Within ML-r2SCAN+rVV10 with HSE06 band edges, N replacing S in palladium thiophosphate in P-3m1, trigonal (remark: further charges may be stable) is found to have a transition level above valence band (0/-1) of 1.18 eV.

Within ML-HSE06 hybrid DFT, Ru replacing Ga in ordered Ga0.875Al0.125P in F-43m, cubic (remark: further charges may be stable) is found to have a transition level above valence band (0/-1) of 1.41 eV.

A Mg-on-Sc antisite defect in AgMg2ScS4 in I-42m, tetragonal was studied in ML-r2SCAN with HSE06 band edges (remark: further charges may be stable), where its transition level above valence band (0/-1) equals 0.83 eV.

Within ML-r2SCAN+rVV10 with HSE06 band edges, Bi vacancy in Bi2S3 in Pnma (remark: further charges may be stable) is found to have a transition level above valence band (0/-1) of 0.85 eV.

S replacing Sb in InSbTe3 in R3m, rhombohedral was studied in ML-r2SCAN+rVV10 with HSE06 band edges (remark: further charges may be stable), where its transition level above valence band (0/-1) equals 0.08 eV.

Within ML-DD-RSH-CAM, S vacancy in K4Pr2Se2S5 in P2 (remark: further charges may be stable; 4f levels left out) is found to have a transition level above valence band (0/-1) of 2.19 eV.

Within ML-r2SCAN with HSE06 band edges, Al replacing Pb in HfPbO4 in Cmmm, orthorhombic (remark: further charges may be stable) is found to have a transition level above valence band (0/-1) of 0.85 eV.

An Ag-on-S antisite defect in Ag2HgSnTe2S2 in P1, triclinic was studied in ML-r2SCAN+rVV10 with HSE06 band edges (remark: further charges may be stable), where its transition level above valence band (0/-1) equals 0.70 eV.

Within ML-r2SCAN+rVV10 with HSE06 band edges, an O vacancy in cesium peroxide in R-3m, rhombohedral (remark: further charges may be stable) is found to have a transition level above valence band (0/-1) of 2.28 eV.

As on In's site in InBAs2 in I-42d was studied in ML-r2SCAN+rVV10 with HSE06 band edges (remark: further charges may be stable), where its transition level above valence band (0/-1) equals 1.32 eV.

C on As's site in ZnGaAsS in R3m was studied in ML-r2SCAN with HSE06 band edges (remark: further charges may be stable), where its transition level above valence band (0/-1) equals 0.02 eV.

N on O's site in BaNiO2 in Cmcm was studied in ML-HSE06 hybrid DFT (remark: further charges may be stable), where its transition level above valence band (0/-1) equals 1.38 eV.

Within ML-HSE06 hybrid DFT, Zn replacing Ge in germanium monosulfide in Pnma, orthorhombic (remark: further charges may be stable) is found to have a transition level above valence band (0/-1) of 1.43 eV.

Co replacing Hf in hafnium disulfide in R-3m, rhombohedral was studied in ML-HSE06 hybrid DFT (remark: further charges may be stable), where its transition level above valence band (0/-1) equals 0.47 eV.

A Cd vacancy in Ag2CdSiS4 in Pmn21, orthorhombic was studied in ML-r2SCAN with HSE06 band edges (remark: further charges may be stable), where its transition level above valence band (0/-1) equals 0.32 eV.

An O interstitial in CsTlO2 in R-3m, rhombohedral was studied in ML-HSE06 hybrid DFT (remark: further charges may be stable), where its transition level above valence band (0/-1) equals 1.80 eV.